Neither calculated nor measured, every value below is a machine-learned model's estimate of what the named method would find. Some random noise has been added.

Using surrogate r2SCAN, we find that the best-site segregation energy for an interstitial manganese atom sitting between the LaCu₂ film and the Si(111) surface (remark: an idealized interface) is about -1.24 eV.
For reference, the surrogate r2SCAN segregation energy (final minus initial energy as the dopant leaves the semiconductor interior for the best interface site) for NbS (relaxed from COD 1539266) on Si(001) with substitutional antimony on the Si site at the interface (remark: an idealized interface) is -1.0 eV.
Entry for an interface between VGe₂ and Ge(110) containing substitutional gallium (remark: an idealized interface): surrogate r2SCAN segregation energy (negative when the best interface site is more stable than a site inside the semiconductor) = -0.2 eV.
System: germanium substituting for Si in the interfacial region of Li (bcc)/Si(001) (remark: an idealized interface); functional: surrogate r2SCAN; segregation energy (energy change on moving the dopant from inside the semiconductor to its most stable interface site): -0.3 eV.
[surrogate r2SCAN] The dopant segregation energy (positive if the dopant prefers the semiconductor interior to every interface site) for the Zn_Ge substitutional defect at the interface that Ge(111) forms with Ru (remark: an idealized interface) is -0.9 eV.
Estimated best-site segregation energy (interface minus semiconductor interior) for interstitial titanium at the Si(111) face beneath a layer of Nb₃In (remark: an idealized interface) (surrogate r2SCAN): about -2.28 eV.
Next is one tin atom in place of a host Si atom where VGe₂ (CrSi2 type) meets SiGe(110) (remark: an idealized interface), where surrogate r2SCAN puts the dopant segregation energy at -0.4 eV.
System: a substitutional phosphorus atom at the plane of contact between Zr₅Ge₃ and Si(110) (remark: an idealized interface); functional: surrogate r2SCAN; interfacial dopant segregation energy: about -1.57 eV.
